# Estimates from a network trained on simulations

ML-r2SCANh run on Be2Si2AsSb3 [C2] finished: optical dielectric constant = 11.2
ML-HSE06 run on RbNa2BO3 [Pmmn] finished: optical dielectric constant = 2.41
ML-HSE06 run on Ti8O15 [P1] finished: optical dielectric constant = 6.55
ML-HSE06 run on Cs2GeCl6 (cesium hexachlorogermanate) [Fm-3m] finished: optical dielectric constant = 2.80
ML-HSE06 run on La5B4N9 [Pbcm] finished: optical dielectric constant = 6.06
ML-r2SCAN run on Y2InBi9Te18 [P1] finished: optical dielectric constant = 17.2
ML-r2SCAN run on Sr2GeO4 [P21/m] finished: electronic contribution to the dielectric constant from r2SCAN = 3.02
ML-r2SCAN run on Cs4K2H15N3 [P2_1] finished: electronic contribution to the dielectric constant from r2SCAN = 2.50
ML-HSE06 run on Ca7Zn8PdO16 [Pmn2_1] finished: optical dielectric constant = 3.88
ML-r2SCAN run on BaLa2In2S7 [P2_1] finished: optical dielectric constant = 5.94
ML-r2SCAN run on Sr2CO4 [P2_1/c] finished: electronic contribution to the dielectric constant from r2SCAN = 2.96
ML-HSE06 run on Sr3DyInO6 [R-3c] finished: optical dielectric constant = 3.64
ML-r2SCAN run on Na4BiB3O8 [R3m] finished: optical dielectric constant = 2.91
ML-r2SCAN+U and HSE06 run on Rb2Al(H2P2O7)2·2H2O [P-1] finished: optical dielectric constant = 2.23
ML-r2SCAN+U and HSE06 run on MnFe(PO4)2I2 [P-1] finished: optical dielectric constant = 3.89
ML-HSE06 run on BaAg2GeSeS3 [Cm] finished: optical dielectric constant = 5.84
ML-HSE06 run on Ba2Ir3O8 [C2/m] finished: optical dielectric constant = 6.26
ML-HSE06, on the structure from r2SCAN run on Sm8W7Mo5O48 [P1] finished: optical dielectric constant = 3.08
ML-r2SCAN run on HgB8SbAs7P2 [P4mm] finished: electronic contribution to the dielectric constant from r2SCAN = 11.7
ML-HSE06 run on MgSeO4 (magnesium selenate) [Cmcm] finished: optical dielectric constant = 2.76
ML-r2SCAN run on LaGd2Nb3O12 [C2/m] finished: electronic contribution to the dielectric constant from r2SCAN = 4.80
ML-HSE06 run on Lu6AlHW6O28 [P2_1/c] finished: optical dielectric constant = 3.88
ML-HSE06 run on Zn7HfTaO4N5 [P31m] finished: optical dielectric constant = 4.86
ML-HSE06 run on SrP [P-62m] finished: optical dielectric constant = 6.41